Note: every value here is a machine-learned estimate of the named method's result; none was calculated or measured. Some random noise has been added.

As for zinc-blende BAs containing a single La atom replacing B and N occupying one As site as nearest neighbours (remark: all defects neutral), the defect-defect binding energy with ML-predicted HSE06 comes out at about 3.1 eV.
Modelling the Cu(111)/rock salt-type CaO(001) stack with an amount of C equivalent to 0.27 ML between the layers (remark: not checked against measurements) with ML-predicted r2SCAN, one finds that the relaxed separation work (lower of the values for leaving the impurity on the film or on the substrate) is 0.8 J/m2.
Within ML-predicted r2SCAN, the relaxed interfacial work of separation for the K(110)/Ta-ended TaN(0001) (tungsten carbide structure) interface after the addition of a sheet density of 6.7e14 O atoms per cm² (remark: not checked against measurements) comes to 1.1 J/m².
The ML-predicted HSE06 functional places the defect-pair binding energy for the nearest-neighbour pair of a single N atom replacing O and an empty Ga lattice site in InGaZnO4 (P2/m) (remark: all defects neutral) at 0.3 eV.
For a system consisting of germanium containing one Ta atom in place of a host Ge atom and Sn substituting for Ge as nearest neighbours, the ML-predicted HSE06 pair binding energy (neutral charge states, negative if unbound) is about 0.4 eV.
The binding energy that ML-predicted HSE06 assigns to a complex of substitutional Ag on the Si site and the Au_Si substitutional defect at nearest-neighbour separation in 3C-SiC (remark: all defects neutral) is 1.0 eV.
Entry for an interface holding 1.1e15 Si atoms per square centimetre between W(110) and WC-ended W2C(110) (ζ-Fe2N structure) (remark: not checked against measurements): ML-predicted r2SCAN work of adhesion (energy per area to part the interface into relaxed surfaces, leaving the impurity where the energy is lower) = 3.23 J/m².
With exchange and correlation described by ML-predicted HSE06, the pair binding strength (energy by which the neutral pair lies below its separate neutral constituents) for a pair of adjacent defects in bulk 2H-WS2 comprising the V_W defect and the B_i defect is about 3.7 eV.
Checked the ML-predicted r2SCAN+rVV10 relaxed work of separation for Au(111)/Mo-ended MoB2(0001) (rhombohedral MoB2 structure) with Al at 3/4 monolayer coverage between film and substrate (remark: this method has passed no lab check, and failed one on pairs that react) and got about 3.83 J/m2.
